1. amorphous Co34Fe48B14Zr4: ML-DFT-r2SCAN (remark: a learned potential made the glass; the modulus is about 15% above a fully relaxed glass's) Young's modulus 161 GPa